Properties predicted by machine learning for known or invented materials (not calculations).

amorphous Si–B–Al–O–N (32.5 at.% Si, 3.1 at.% B, 2.7 at.% Al, 38.3 at.% O and 23.5 at.% N) by ML-r²SCAN+rVV10 (remark: a learned potential made the glass) → Young's modulus (Y) 129 GPa
amorphous Hf53C31Si16 oxide by ML-r²SCAN+rVV10 (remark: a learned potential made the glass) → Young's modulus (Y) 91 GPa
amorphous Al–Zr–Si–O (23.9 at.% Al, 7.5 at.% Zr, 6 at.% Si and 62.7 at.% O) by ML-r²SCAN+rVV10 (remark: a learned potential made the glass) → Young's modulus (Y) 133 GPa
amorphous SiC:H (41 at.% Si, 31 at.% C and 28 at.% H, density 1.916 g/cm³) by ML-r²SCAN+rVV10 (remark: a learned potential made the glass) → Young's modulus (Y) 93 GPa
amorphous Zr–Si–B–Ta–O (17.1 at.% Zr, 6.4 at.% Si, 5.4 at.% B, 4.7 at.% Ta and 66.6 at.% O) by ML-r²SCAN+rVV10 (remark: a learned potential made the glass) → Young's modulus (Y) 98 GPa
amorphous GaGeSbS (atomic ratio Ga:Ge:Sb:S = 10:26:33:31) by ML-r²SCAN+rVV10 (remark: a learned potential made the glass) → Young's modulus (Y) 40.2 GPa
amorphous Te–In–Mg–O (16.6 at.% Te, 12.7 at.% In, 9.2 at.% Mg and 61.5 at.% O) by ML-r²SCAN+rVV10 (remark: a learned potential made the glass) → Young's modulus (Y) 70 GPa
amorphous InSiTe (atomic ratio In:Si:Te = 12:25:63) by ML-r²SCAN+rVV10 (remark: a learned potential made the glass) → Young's modulus (Y) 19.9 GPa